Surrogate-model predictions

crystal & symmetry & case & method & remark & result \\
\hline
wurtzite ZnO & - & Re substituting Zn and migrating via a Zn vacancy with charge 0 & ML-predicted HSE06 & - & migration barrier 2.11 eV \\
SiGe, ordered as zinc blende (the real alloy is random) & - & Mn interstitial directly beside the O-on-Ge substitution & ML-estimated HSE06 & - & energy released by the reaction O_Ge(0) + Mn_i(+1) → O_Ge–Mn_i(+1) 1.69 eV \\
α-Al2O3 & - & La on Al's site next to Ta on Al's site & surrogate HSE06 & shallow levels aren't counted & -2/-3 level relative to the VBM 7.97 eV \\
Sc2O3 & Ia-3 & S_i^-2, bixbyite & surrogate r2SCAN & - & migration barrier 1.9 eV \\
Cu2O & Pn-3m & tantalum migration by the interstitial mechanism, cuprite, charge +2 & surrogate HSE06 & - & migration barrier 0.84 eV \\
c-BN & - & Y on B's site next to interstitial C & estimated HSE06 & shallow levels aren't counted & ε(+2/+1) measured down from the conduction band edge 4.64 eV \\
tetragonal SrTiO3 & I4/mcm & Ge_Sr-Mn_Ti pair & surrogate HSE06 & shallow levels aren't counted & +3/+2 charge-state transition energy above the VBM 0.82 eV \\
hexagonal La2O3 & P-3m1 & nearest-neighbour pair of the Mo_La substitutional defect and substitutional C on the La site & ML-HSE06 & - & binding energy associated with C_La(+1) + Mo_La(+2) → C_La–Mo_La(+3) 0.84 eV \\
4H-SiC & - & O_C-Fe_i pair & ML-HSE06 & - & binding energy for O_C(+1) + Fe_i(+1) → O_C–Fe_i(+2) 0.64 eV \\
wurtzite GaN & - & Br_N-O_N pair & ML-predicted HSE06 & - & binding energy (positive if they attract) (Br_N(0) + O_N(+1) → Br_N–O_N(+1)) 0.25 eV \\
diamond & - & one O atom in an interstitial position in the first coordination shell of As occupying one C site & surrogate HSE06 & - & charge-neutral pair binding energy 0.69 eV \\
molybdenite (MoS2) & P63/mmc & Te_S substitution paired with Zn substituting for Mo & ML-HSE06 & shallow levels aren't counted & -1/-2 level, VBM-referenced 0.85 eV \\